Machine-learning estimates, not calculations

| formula | functional | work of separation per unit area [J/m^2] |
|---|---|---|
| I4/mmm Na2HgO2(110) on F-43m GaAs(110) | ML-estimated r²SCAN+rVV10 | 0.47 |
| Fm-3m NaCl(110) on Pnnm RuAs2(010) | ML-estimated r²SCAN+rVV10 | 0.52 |